Machine-learning estimates, not calculations

wurtzite gallium nitride in P6₃mc, beryllium substituting for gallium complexed with zirconium substituting for gallium / surrogate hybrid DFT (HSE06) / binding energy of the complex for Be(Ga)⁻¹ + Zr(Ga)⁺¹ ⇌ (Be(Ga)–Zr(Ga))⁰ (isolated defects minus complex): 0.6 eV